Estimated by a model fitted to DFT

## CdF₂ (111) on ZrSiO₄ (100)
ML-predicted r²SCAN+rVV10 results
ideal work of separation (W_sep): 1.35 J m⁻²

## Pt₂Si (101) on Co₂FeSi (111)
ML-predicted r²SCAN+rVV10 results
ideal work of separation (W_sep): 4.63 J m⁻²

## HoRh (110) on BiTi₈O₇ (010)
ML-predicted r²SCAN+rVV10 results
ideal work of separation (W_sep): 2.25 J m⁻²

## Li₂S (110) on CaZrO₃ (100)
ML-predicted r²SCAN+rVV10 results
ideal work of separation (W_sep): 1.33 J m⁻²